Within ML-DFT (r2SCAN), the (0001) surface of InTlY4Se2 [P-6m2] is found to have a work function Φ of 3.88 eV. The (110) surface of TaMg2Re3 [Cmmm] was studied in ML-DFT (r2SCAN), where its work function Φ equals 3.74 eV. Within ML-DFT (r2SCAN), the (114) surface of Cu6Nb9Y6Ca2Ge16 [Immm] is found to have a work function Φ of 3.93 eV. Within ML-DFT (r2SCAN), the (001) surface of LaAs [Fm-3m] is found to have a work function Φ of 3.65 eV. The (010) surface of Re2KO6 [Cmmm] was studied in ML-DFT (r2SCAN), where its work function Φ equals 1.69 eV. Within ML-r2SCAN+rVV10, the (101) surface of InPtPdNa2 [Cc] is found to have a work function Φ of 3.14 eV. Within ML-DFT (r2SCAN), the (103) surface of VFe3Si2 [P4/mmm] is found to have a work function Φ of 4.77 eV. Within ML-DFT (r2SCAN), the (11-1) surface of Mg4Sr5 [C2/m] is found to have a work function Φ of 2.67 eV. Within ML-DFT (r2SCAN), the (100) surface of In4CuMg [I4/mcm] is found to have a work function Φ of 4.02 eV. Within ML-DFT (r2SCAN), the (10-11) surface of Hg2MoSr2N [R-3m] is found to have a work function Φ of 2.72 eV. Within ML-DFT (r2SCAN), the (113) surface of Cu5Co [P4/mmm] is found to have a work function Φ of 4.74 eV. The (101) surface of Fe2MnB [I-4] was studied in ML-DFT (r2SCAN), where its work function Φ equals 4.07 eV. The (11-21) surface of ZnAuMg [P-62m] was studied in ML-DFT (r2SCAN), where its work function Φ equals 4.10 eV. Within ML-DFT (r2SCAN), the (211) surface of PrB2C2 [P4/mbm] is found to have a work function Φ of 2.48 eV. Within ML-DFT (r2SCAN), the (101) surface of SnV3 [P42/n] is found to have a work function Φ of 4.29 eV. The (100) surface of IrLi [Pm-3m] was studied in ML-DFT (r2SCAN), where its work function Φ equals 3.25 eV.